# Approximate values from a learned model for known or invented materials

K11FeW7O28 (Cm) / ML-r2SCAN+U / estimated band gap: 3.48 eV
Co3ZnGa2 (P4/mmm) / ML-r2SCAN / estimated band gap: 0.00 eV
TiSi31 (Cm) / ML-r2SCAN / estimated band gap: 0.48 eV
Ti8TeSe (Pmma) / ML-r2SCAN / estimated band gap: 0.00 eV